Estimates, from a fitted model

ML-estimated thermal conductivity [W m⁻¹ K⁻¹]:
Mg9CdTe4Sn3S12: 1.15
Cr12Pr2As7: 3.29
Ag2CdO2 (Pbcn, no. 60): 1.67
AlCa3Sb3: 1.52
Pt0.2Pd0.8Se2: 4.86
Cs3Sb0.6Bi1.4Cl9 (P321): 0.290
Ni3EuS4: 2.84
CuBiSO0.4Cl0.6: 0.62
Cu3NbS2.94Se1.06: 2.97
SiS3: 4.04
NdIn2BSn2Rh5: 13.8
Cu3VTe3.3Se0.7: 2.12
Ba5In2Se8: 0.72
AgCo0.33Sn1.67Se4: 0.55
MnTiAs: 5.8
Au2Gd3O6F3: 2.53